Calculated results with some random noise added

Task: estimate the approximate HSE06 result for S on the O site next to a Sn_Hf substitution in monoclinic HfO2 (space group P21/c) (remark: S_O–Sn_Hf(+8) has rearranged away from the named sites; the host may rearrange around S_O–Sn_Hf(+8); S_O–Sn_Hf(+8) may not be converged; the host may rearrange around S_O–Sn_Hf(+6); S_O–Sn_Hf(+6) may not be converged; a level of S_O–Sn_Hf may be missing).
Answer: transition level above valence band (+8/+6) 0.71 eV